Machine-learning estimates, not calculations

| Crystal | Theory | Remark | Result |
|---|---|---|---|
| P63/mmc AuSn(0001) on P63/mmc Ti3Al(0001) | surrogate r²SCAN+rVV10 | - | work of interfacial separation 3.1 J m⁻² |
| Pt$_{2}$Ge$_{3}$(201) grown on Pb$_{3}$O$_{4}$(100) | surrogate r²SCAN+rVV10 | this method failed a lab check: work of separation | work of interfacial separation 1.4 J m⁻² |
| Pt3Sn(111) on Mo2B(101) (CuAl2 structure) | surrogate r²SCAN+rVV10 | this method has passed no lab check, and failed one on pairs that react | work of separation (WoS) 3.9 J m⁻² |
| Sm$_{2}$O$_{2}$S(01-11) grown on Si(100) | surrogate r²SCAN+rVV10 | - | work of interfacial separation 1.3 J m⁻² |
| fcc Co(111) grown on ZnPdF$_{6}$(12-32) | surrogate r²SCAN+rVV10 | this method failed a lab check: work of separation | work of interfacial separation 2.2 J m⁻² |
| Fe(110) grown on V$_{2}$C(010) | surrogate r²SCAN+rVV10 | - | work of interfacial separation 4.7 J m⁻² |
| P42/mnm CrO2(110) on I-42d CdGeAs2(110) | surrogate r²SCAN+rVV10 | this method failed a lab check: work of separation | work of interfacial separation 0.9 J m⁻² |
| P-421c Pd4Se(001) on Im-3m Nb(110) | surrogate r²SCAN+rVV10 | - | work of interfacial separation 4.5 J m⁻² |
| W$_{5}$Si$_{3}$(110) grown on NdPt$_{2}$(110) | surrogate r²SCAN+rVV10 | - | work of interfacial separation 3.7 J m⁻² |
| Pm-3m PdCu3(100) on Fm-3m PaAs(100) | surrogate r²SCAN+rVV10 | - | work of interfacial separation 2.9 J m⁻² |
| P-3m1 SiTe2(10-10) on P6/mmm ScB2(10-11) | surrogate r²SCAN+rVV10 | - | work of interfacial separation 1.6 J m⁻² |
| NiAl(110)/NaF(001) stack | surrogate r²SCAN+rVV10 | this method failed a lab check: a work of adhesion's change between two substrates | work of separation (WoS) 0.5 J m⁻² |
| Fm-3m Ag(111) on P2/c MgWO4(110) | surrogate r²SCAN+rVV10 | this method failed a lab check: work of separation | work of interfacial separation 0.5 J m⁻² |
| Zn(0001)/B-terminated ScB$_{2}$(11−21) stack | surrogate r²SCAN+rVV10 | this method has passed no lab check, and failed one on pairs that react | work of separation (WoS) 2.5 J m⁻² |
| ZnGeAs$_{2}$(100) grown on SrSnO$_{3}$(010) | surrogate r²SCAN+rVV10 | - | work of interfacial separation 1.4 J m⁻² |
| Fm-3m ErSb(100) on Pnma Cr3C2(001) | surrogate r²SCAN+rVV10 | - | work of interfacial separation 2.5 J m⁻² |
| TiAl(110) grown on AgCu$_{2}$PS$_{4}$(010) | surrogate r²SCAN+rVV10 | this method failed a lab check: work of separation | work of interfacial separation 2.1 J m⁻² |
| V(110)/V-terminated V$_{3}$Si(001) stack | surrogate r²SCAN+rVV10 | this method has passed no lab check, and failed one on pairs that react | work of separation (WoS) 5 J m⁻² |
| BaAgSb(0001) grown on CdCl$_{2}$(0001) | surrogate r²SCAN+rVV10 | - | work of interfacial separation 0.3 J m⁻² |
| I4/mcm Pt3Ge(112) on Fd-3m Ge(100) | surrogate r²SCAN+rVV10 | this method failed a lab check: work of separation | work of interfacial separation 2.4 J m⁻² |
| bcc W(111) grown on Te$_{2}$O$_{5}$(100) | surrogate r²SCAN+rVV10 | this method failed a lab check: work of separation | work of interfacial separation 4.8 J m⁻² |
| C2/m CuAl(001) on Fd-3m ZrW2(100) | surrogate r²SCAN+rVV10 | - | work of interfacial separation 4.1 J m⁻² |
| HfW$_{2}$(100) grown on NbO(100) | surrogate r²SCAN+rVV10 | - | work of interfacial separation 4.2 J m⁻² |
| Ni$_{3}$Si(100) grown on MoC(10-10) | surrogate r²SCAN+rVV10 | - | work of interfacial separation 5.6 J m⁻² |
| Ti(0001) grown on CuPN$_{2}$(100) | surrogate r²SCAN+rVV10 | this method failed a lab check: work of separation | work of interfacial separation 4.6 J m⁻² |
| Ni(111) grown on InOF(100) | surrogate r²SCAN+rVV10 | this method failed a lab check: work of separation | work of interfacial separation 1.6 J m⁻² |
| Pt(001)/MoC(10−11) stack | surrogate r²SCAN+rVV10 | this method has passed no lab check, and failed one on pairs that react | work of separation (WoS) 4.9 J m⁻² |
| MoP$_{2}$(010) grown on BeO(10-10) | surrogate r²SCAN+rVV10 | this method failed a lab check: work of separation | work of interfacial separation 0.3 J m⁻² |
| Al(111)/anatase-structured TiO$_{2}$(001) stack | surrogate r²SCAN+rVV10 | this method failed a lab check: a work of adhesion's change between two substrates | work of separation (WoS) 1.1 J m⁻² |
| Zr(0001) on ZnWO4(010) (wolframite structure) | surrogate r²SCAN+rVV10 | this method failed a lab check: a work of adhesion's change between two substrates | work of separation (WoS) 3 J m⁻² |
| Pm-3m PrB6(111) on Fm-3m CsF(100) | surrogate r²SCAN+rVV10 | this method failed a lab check: work of separation | work of interfacial separation 0.4 J m⁻² |
| Pm-3n Nb3Au(100) on Pm-3m PdCu3(100) | surrogate r²SCAN+rVV10 | - | work of interfacial separation 4.1 J m⁻² |